Estimates, from a fitted model

For each compound: ML-estimated modulus of rigidity [GPa]; ML-estimated polycrystalline bulk modulus [GPa]; ML-estimated microhardness [gigapascals]; ML-estimated energy of formation [eV/atom]; ML-estimated Debye temperature [kelvins]
Cd<sub>3</sub>O<sub>2</sub>Se<sub>0.7</sub>Te<sub>0.3</sub> = 21.6 84 2.0 -1.07 214
CdMnO<sub>3</sub> = 63 192 7.9 -1.68 433
Nb<sub>0.8</sub>Cr<sub>0.2</sub>C<sub>0.964</sub> = 183 296 26 -0.58 728
MgO<sub>6</sub>SSr<sub>2</sub> = 72 125 7.7 -2.77 543
RbYbCl4 [I41/a] = 9.0 19.3 0.9 -2.49 166
VGe2 = 107 135 7.1 -0.17 492
K<sub>0.95</sub>Na<sub>0.05</sub> [Im-3m] = 1.05 3.50 0.10 -0.01 92.8
GePbZn<sub>3</sub> = 25.0 58 2.7 0.03 211
HoN<sub>2</sub>Ni = 92 164 10 -0.97 410
Mg<sub>2</sub>Si<sub>0.7821</sub>Ge<sub>0.0079</sub>Sn<sub>0.2</sub>Sb<sub>0.01</sub> [Fm-3m] = 44.2 52 4.8 -0.24 505
HfNiW [P6<sub>3</sub>/mmc] = 90 214 12 -0.28 320
NiFe2F6 [P42/mnm] = 36.3 103 3.1 -2.44 427
Mn<sub>1.4</sub>Ni<sub>0.6</sub>Ga [I4/mmm] = 58 108 4.2 -0.27 364
Tb2Zr2O7 = 91 170 13 -3.84 521
Ba3Yb2Nb2Sn2O15 = 67 125 9 -3.09 398
CoF<sub>6</sub>KLu = 28.1 56 3.0 -3.36 331
Er(Fe2Si)2 = 75 154 8 -0.46 435
Mg<sub>0.8</sub>Ca<sub>0.2</sub>O = 109 145 8 -3.13 817
Cs2CoH12S2O14 = 9.8 21.7 1.4 -1.36 272
Fe<sub>8</sub>O = 73 160 5.2 -0.23 414
AuMn<sub>3</sub> = 53 88 3.4 -0.11 294
AlH<sub>2</sub> = 15.8 22.4 2.8 0.00 441
AuBZr<sub>2</sub> = 65 154 7.7 -0.71 310
N<sub>6</sub>O = 4.18 8.1 1.1 0.54 198